Calculated results with some random noise added

At the approximate r2SCAN level, Ti migration by the interstitial mechanism in MgO [Fm-3m] (rock-salt, charge +2, unpaired electrons: 2) (remark: In r2SCAN a form with the displaced host atom further from the guest, or the host further rearranged, lies up to 0.2 eV below the lowest compact form) shows an activation energy for migration (in all three dimensions) of 1.3 eV.

According to approximate r2SCAN, substitutional Zn on the W sublattice diffusing with a W vacancy in bcc W has a rate-limiting migration barrier (in all three dimensions) of 1.61 eV.

At the approximate r2SCAN level, Pt interstitial carrying total charge +2 in YF3 [Pnma] (orthorhombic) shows a long-range migration barrier (along [0 1 0]) of 1.7 eV.

At the approximate r2SCAN level, mobile interstitial F in Ru [P63/mmc] (hcp) shows a rate-limiting migration barrier (along [0 0 1]) of 1.02 eV.

At the approximate DFT (r2SCAN) level, vanadium migration by the interstitial mechanism in ZrO2 [P21/c] (monoclinic, charge +2, unpaired electrons: 3) shows a migration barrier height along [1 0 1] of 2.19 eV.

According to approximate r2SCAN, Mn_i carrying total charge +2 in bixbyite Sc2O3 (unpaired electrons: 5) has a migration barrier (in all three dimensions) of 0.88 eV.

At the approximate r2SCAN level, mobile interstitial Mn in charge state +2 in WS2 (bulk 2H, unpaired electrons: 5) shows a rate-limiting migration barrier (within the (0 0 1) plane) of 0.59 eV.

According to approximate r2SCAN, Co atom at an interstitial site in charge state +2 in zinc-blende CdTe (unpaired electrons: 3) has a migration barrier (in all three dimensions) of 0.7 eV.

According to approximate r2SCAN, Mg in interstitial configuration with charge +2 in silicon has a migration barrier (in all three dimensions) of 0.81 eV.

According to approximate r2SCAN, S on O moving with a neighbouring V_O carrying total charge +2 in bixbyite In2O3 has a kinetic barrier to long-range diffusion (in all three dimensions) of 2.87 eV.

According to approximate HSE06, interstitially diffusing P in the +3 charge state in SnO2 [P42/mnm] (rutile) (remark: At the lowest form or the saddle a carrier is only weakly bound, and spreads over much of the supercell) has a long-range migration barrier (along [0 0 1]) of 1.86 eV.

According to approximate r2SCAN meta-GGA, vanadium migration by the interstitial mechanism in ZnS [F-43m] (zinc-blende, charge +2, unpaired electrons: 3) (remark: By the program's test, r2SCAN's top is a crossing of two electronic states, and not a smooth saddle) has a ΔE_m for 3D migration of 1.97 eV.

According to approximate r2SCAN, interstitially diffusing C, q = +2 in zinc-blende InP has a diffusion barrier (in all three dimensions) of 0.63 eV.

According to approximate r2SCAN, K atom at an interstitial site, q = +1 in ZrSiO4 (zircon-type) has a rate-limiting migration barrier (along [0 0 1]) of 0.4 eV.

At the approximate HSE06 level, interstitially diffusing Ge in the 0 charge state in α-Al2O3 shows a migration barrier (within the (0 0 1) plane) of 1.93 eV.

At the approximate r2SCAN level, the +2 state of interstitial Mn atoms in GaN [P63mc] (wurtzite, unpaired electrons: 5) shows an energy barrier for diffusion (excluding formation) (within the (0 0 1) plane) of 1.75 eV.

According to approximate r2SCAN, Ti_Ta with a neighbouring V_Ta in rock-salt TaC (remark: The lowest form has the vacancy as far from the guest as the definition allows, so they may repel, and be kept together only by the definition) has a migration barrier (in all three dimensions) of 4.96 eV.

At the approximate r2SCAN level, Cr migration by the interstitial mechanism in ZnTe [F-43m] (zinc-blende, charge +1, unpaired electrons: 5) shows an activation energy for migration (in all three dimensions) of 0.13 eV.

According to approximate r2SCAN, O migration by the interstitial mechanism in Mo [Im-3m] (bcc) has a long-range migration barrier (in all three dimensions) of 0.24 eV.